Machine-learning estimates for possibly hypothetical materials (not simulated directly):

crystal  space group  case  theory  remark  result
melt-quenched amorphous As<sub>55</sub>S<sub>29</sub>Sn<sub>10</sub>Ag<sub>6</sub>  -  -  ML-r2SCAN with HSE06's shift  a learned potential made the glass; this method failed a lab check  estimated E<sub>Tauc</sub> 0.82 eV
Ti<sub>4</sub>Cu<sub>2</sub>GeBi<sub>2</sub>O<sub>14</sub>  #2  neutral O monovacancy, O-rich  ML-HSE  -  defect formation energy 3.83 eV
Fe2W  I4/mmm  (101) surface  ML-r²SCAN  -  work function Φ 4.17 eV
Li4B4C4H  Cm  -  ML-r²SCAN  -  ε(0) 11.9
AlGaN<sub>2</sub>(000-1)/NbSn<sub>2</sub> interface  -  -  ML-r2SCAN with HSE06 band edges  this method failed a lab check  Schottky barrier height for electrons 2.45 eV
Zn<sub>0.125</sub>Mg<sub>0.875</sub>Se<sub>0.875</sub>Te<sub>0.125</sub>/In<sub>0.1875</sub>Al<sub>0.8125</sub>As<sub>0.1875</sub>Sb<sub>0.8125</sub> heterostructure grown on InAs<sub>0.75</sub>P<sub>0.25</sub>(001)  -  -  ML-HSE06 + spin-orbit coupling  this method failed a lab check  conduction band offset E<sub>c</sub>(In<sub>0.1875</sub>Al<sub>0.8125</sub>As<sub>0.1875</sub>Sb<sub>0.8125</sub>) − E<sub>c</sub>(Zn<sub>0.125</sub>Mg<sub>0.875</sub>Se<sub>0.875</sub>Te<sub>0.125</sub>) 0.31 eV
AlN(000-1)/WGe<sub>2</sub> interface  -  -  ML-r2SCAN with HSE06 band edges  this method failed a lab check  Schottky barrier height for electrons 2.52 eV
Se<sub>2</sub>O<sub>5</sub>F<sub>2</sub>  #114  -  an ML model of an optimally tuned hybrid  -  estimated bandgap energy 7.37 eV
ThCr4Ag  F-43m  (110) surface  ML-RPBE  -  E<sub>ad</sub> of H using RPBE -0.68 eV
Mg3Si2  P43212  -  ML-r²SCAN  without LO-TO splitting  top zone-centre optical mode 378 cm^-1
KRbSiF<sub>6</sub>  #166  -  ML-r²SCAN  -  ε(0) 5.37
cubic KZnF<sub>3</sub>(100)/cubic GaSb(100) heterostructure  -  -  ML-r2SCAN+rVV10 with HSE06 band edges  -  valence band offset E<sub>v</sub>(KZnF<sub>3</sub>) − E<sub>v</sub>(GaSb) -4.30 eV
CsTh<sub>2</sub>Sc<sub>6</sub>ZnTe<sub>5</sub>  #164  -  ML-GGA-PBEsol  -  estimated bandgap energy 0.00 eV
Ti<sub>9</sub>Cu<sub>12</sub>Ni<sub>2</sub>B<sub>8</sub>Ru<sub>6</sub>  #38  -  ML-r²SCAN  -  estimated bandgap energy 0.00 eV
(001) hafnium digermanide surface  #87  -  ML-RPBE  -  E<sub>ad</sub> of N using RPBE -0.33 eV
RuAl(110) on TaB(111) (CrB structure)  -  -  ML-r2SCAN+rVV10  this method failed a lab check  reversible work per unit area to separate the interface into two free surfaces 4.63 J m⁻²